* CuFeO2 (01-12) [R-3m] contacted by Au (110) [Fm-3m]: ML-r²SCAN+rVV10 with HSE06 band edges (remark: this method failed a lab check) electron barrier 0.78 eV
* Zn2SnO4 (010) [Imma] [spinel (110)] contacted by ZrH2 (101) [I4/mmm]: ML-r²SCAN+rVV10 with HSE06 band edges (remark: this method failed a lab check) electron barrier 0.04 eV
* ZnO (10-10) [P6_3mc] contacted by LaPb3 (100) [Pm-3m], lattice match 2: ML-r²SCAN+rVV10 with HSE06 band edges (remark: this method failed a lab check) electron barrier -0.18 eV
* Fe2O3 (0001) [R-3c] contacted by Ag (111) [Fm-3m]: ML-r²SCAN+rVV10 with HSE06 band edges (remark: this method failed a lab check) electron barrier 1.44 eV
* CaO (100) [Fm-3m] contacted by Fe (100) [Im-3m]: ML-r²SCAN+rVV10 with HSE06 band edges (remark: this method failed a lab check) electron barrier 1.60 eV
* P-62m Pt2Ge(10-10) on P42/mnm GeO2(110): ML-r²SCAN+rVV10 with HSE06 band edges (remark: this method failed a lab check) electron barrier 0.53 eV
* Si (100) [Fd-3m] contacted by LaCu2 (10-10) [P6/mmm]: ML-r²SCAN+rVV10 with HSE06 band edges (remark: this method failed a lab check) electron barrier 0.46 eV
* I4/mcm Nb5Ge3(110) on P4/nmm CaHCl(001): ML-r²SCAN+rVV10 with HSE06 band edges (remark: this method failed a lab check) electron barrier 1.09 eV
* SrBi2Ta2O9 (100) [Cmc2_1] contacted by HoAs (100) [Fm-3m]: ML-r²SCAN+rVV10 with HSE06 band edges (remark: this method failed a lab check; 4f levels left out) electron barrier 0.65 eV
* ScN (100) [Fm-3m] contacted by Na (110) [Im-3m]: ML-r²SCAN+rVV10 with HSE06 band edges (remark: this method failed a lab check) electron barrier -0.16 eV
* Mg3BN3 (10-12) [P6_3/mmc] contacted by Ti2O (01-11) [P-3m1]: ML-r²SCAN+rVV10 with HSE06 band edges (remark: this method failed a lab check) electron barrier 0.26 eV
* RbF (100) [Fm-3m] contacted by Mo (110) [Im-3m]: ML-r²SCAN+rVV10 with HSE06 band edges (remark: this method failed a lab check) electron barrier 2.05 eV
* PtS (100) [P4_2/mmc] contacted by TaN (10-10) [P-62m]: ML-r²SCAN+rVV10 with HSE06 band edges (remark: this method failed a lab check) electron barrier 0.71 eV
* Mg2NF (101) [I4_1/amd] contacted by Y2BiO2 (001) [I4/mmm]: ML-r²SCAN+rVV10 with HSE06 band edges (remark: this method failed a lab check) electron barrier 1.49 eV
* YF3 (010) [Pnma] contacted by PrH2 (111) [Fm-3m]: ML-r²SCAN+rVV10 with HSE06 band edges (remark: this method failed a lab check; 4f levels left out) electron barrier 2.33 eV
* BaSiO3 (001) [P2_12_12_1] contacted by Au (111) [Fm-3m]: ML-r²SCAN+rVV10 with HSE06 band edges (remark: this method failed a lab check) electron barrier 3.69 eV
* Pnma Pt3Ge2(001) on I-42m Cu2CdSnTe4(101): ML-r²SCAN+rVV10 with HSE06 band edges (remark: this method failed a lab check) electron barrier 0.22 eV
* LiF (100) [Fm-3m] contacted by NdTe (100) [Fm-3m]: ML-r²SCAN+rVV10 with HSE06 band edges (remark: this method failed a lab check; 4f levels left out) electron barrier 4.95 eV
* CaZn2As2 (0001) [P-3m1] contacted by TiRu (110) [Pm-3m], lattice match 3: ML-r²SCAN+rVV10 with HSE06 band edges (remark: this method failed a lab check) electron barrier 0.60 eV
* Mg3Sb2 (01-11) [P-3m1] contacted by Au (111) [Fm-3m], lattice match 2: ML-r²SCAN+rVV10 with HSE06 band edges (remark: this method failed a lab check) electron barrier 0.33 eV
* AcBr3 (10-10) [P6_3/m] contacted by Pd3Te2 (110) [Cmcm]: ML-r²SCAN+rVV10 with HSE06 band edges (remark: this method failed a lab check) electron barrier 2.18 eV
* ZnAs2 (100) [P2_1/c] contacted by IrO2 (110) [P4_2/mnm]: ML-r²SCAN+rVV10 with HSE06 band edges (remark: this method failed a lab check) electron barrier 0.56 eV
* P-6m2 NbN(10-10) on P-3m1 Mg3Nb6O11(11-20): ML-r²SCAN+rVV10 with HSE06 band edges (remark: this method failed a lab check) electron barrier 0.69 eV
* BaBiO3 (111) [C2/m] contacted by PtSi (011) [Pnma]: ML-r²SCAN+rVV10 with HSE06 band edges (remark: this method failed a lab check) electron barrier -0.21 eV
* BiFeO3 (11-20) [R3c] contacted by NbAs (103) [I4_1md]: ML-r²SCAN+rVV10 with HSE06 band edges (remark: this method failed a lab check) electron barrier 1.02 eV
* InGaO3 (10-10) [P6_3/mmc] contacted by V3Si (100) [Pm-3n]: ML-r²SCAN+rVV10 with HSE06 band edges (remark: this method failed a lab check) electron barrier 0.06 eV
* P-6m2 NbN(10-10) on I-42d ZnSiAs2(100): ML-r²SCAN+rVV10 with HSE06 band edges (remark: this method failed a lab check) electron barrier 1.25 eV
* La4Ti3O12 (0001) [R-3] contacted by Ag (111) [Fm-3m]: ML-r²SCAN+rVV10 with HSE06 band edges (remark: this method failed a lab check) electron barrier 1.18 eV
* P4/mmm CuAu(110) on C2/c Ta2O5(100): ML-r²SCAN+rVV10 with HSE06 band edges (remark: this method failed a lab check) electron barrier 0.44 eV
* KH (100) [Fm-3m] contacted by SrAg5 (10-10) [P6/mmm]: ML-r²SCAN+rVV10 with HSE06 band edges (remark: this method failed a lab check) electron barrier 1.51 eV
* Cu3NbSe4 (100) [P-43m] contacted by VNi3 (001) [I4/mmm]: ML-r²SCAN+rVV10 with HSE06 band edges (remark: this method failed a lab check) electron barrier 0.80 eV
* Fm-3m NiSi2(110) on Fd-3m C(100): ML-r²SCAN+rVV10 with HSE06 band edges (remark: this method failed a lab check) electron barrier 4.48 eV